Surrogate-model predictions for known or invented materials:

We ran ML-r2SCAN on a (112)-oriented surface of Ba$_{5}$Ni$_{2}$Ga$_{2}$O$_{5}$ (space group P4/mmm) and found that its work function is 1.83 eV.

We ran ML-r²SCAN+rVV10 on a (011)-oriented surface of C$_{28}$H$_{28}$Br$_{2}$Cd$_{2}$N$_{4}$O$_{10}$ (space group P$\bar{1}$) (from the bulk band edges) and found that its ionization energy is 6.16 eV.

We ran ML-r²SCAN+rVV10 with HSE06 band edges on single-layer ZrSe$_{2}$ contacted by Bi(0001) (remark: this method failed a lab check) and found that its electron barrier is 0.20 eV.

We ran ML-RPBE on the (112) surface of Sc2N (space group I4/mcm) and found that its surface energy is 1.32 J/m2.

When Pr$_{3}$TmIn$_{4}$O$_{12}$ (space group C222$_{1}$) is calculated with ML-r²SCAN+rVV10, the bulk modulus is 165 GPa.

We ran ML-BEEF-vdW, on RPBE's structures on a (001)-oriented surface of Sr$_{5}$Al$_{30}$Ag$_{3}$Pd$_{7}$ (space group P2/m) and found that its adsorption energy of H by BEEF-vdW is -0.17 eV.

When a (101)-oriented surface of LiGaSi$_{2}$C$_{3}$ (space group P4$_{2}$/mmc) is calculated with ML-r2SCAN, the surface energy is 1.31 J/m2.

We ran ML-r2SCAN on Th7Ni3 (space group P63mc) and found that its plasma frequency is 2.12 eV.

When MgGeTe2 (space group R-3m) is calculated with ML-r²SCAN+rVV10, the predicted band gap is 0.49 eV.

When V$_{P}$ in Cs$_{2}$MgCdP$_{2}$ (space group P$\bar{4}$m2) is calculated with ML-r²SCAN+rVV10 with HSE06 band edges (remark: further charges may be stable), the transition level above valence band (+1/0) is 1.37 eV.

When a (100)-oriented surface of magnesium silicon nitride (MgSiN$_{2}$) (space group Pna2$_{1}$) is calculated with ML-PBEsol, the ionization energy is 4.84 eV.

When amorphous B71Pb29 oxide is calculated with ML-r2SCAN (remark: a learned potential made the glass), the static dielectric constant is 9.6.

When PrOsF$_{7}$ (space group P2$_{1}$/c) is calculated with ML-r2SCAN, the bulk modulus is 43.0 GPa.

We ran ML-r²SCAN+rVV10 on 2L-ScAgP$_{2}$Se$_{6}$ (remark: this method failed a lab check) and found that its work of separation is 0.253 J/m².

We ran ML-r²SCAN+U on ScNi3Bi2Mo2O14 (space group Pc) and found that its bulk modulus is 129 GPa.

We ran ML-r2SCAN on HfPt on amorphous SiO2 (remark: a learned potential made the glass; this method failed a lab check) and found that its effective work function is 3.87 eV.

When a stack with a mixed oxide of barium (75%) and samarium (25%) between amorphous SiO$_{2}$ and amorphous HfO$_{2}$ is calculated with ML-r2SCAN (remark: a learned potential made the glass; this method failed a lab check; the HfO2 is largely crystalline), the threshold shift is -1.187 V.

When caesium calcium iodide (CsCaI$_{3}$) (space group Pnma) is calculated with ML-r²SCAN+rVV10 (remark: without LO-TO splitting), the top optical phonon is 193 cm-1.

When Nb$_{Hf}$ in Ba$_{3}$CeHf$_{2}$O$_{9}$ (space group P2$_{1}$) is calculated with ML-r2SCAN (remark: further charges may be stable), the transition level above valence band (0/-1) is 3.72 eV.

We ran ML-r²SCAN+rVV10 on monolayer PtS2 on Co(0001) and found that its unrelaxed work of separation is 1.61 J/m².

We ran ML-r²SCAN+rVV10 on Sr2Ag2ZrS5 (space group C2/m) (temperature: 300) and found that its mean lattice thermal conductivity with one isotope of each element at 300 K by the Boltzmann equation in r2SCAN is 0.84 W/(m K).

When La$_{2}$Au$_{4}$Cu$_{3}$Ge (space group P$\bar{4}$m2) is calculated with ML-r2SCAN, the plasma frequency is 3.90 eV.

When CsAuThSe$_{3}$ (space group Cmcm) is calculated with ML-r²SCAN+rVV10, the bulk modulus is 32.3 GPa.

We ran ML-r²SCAN+rVV10 with HSE06 band edges on K$_{Ba}$ in Ba$_{4}$In$_{2}$Te$_{2}$Se$_{5}$ (space group P4/mbm) (remark: further charges may be stable) and found that its transition level above valence band (0/-1) is 0.40 eV.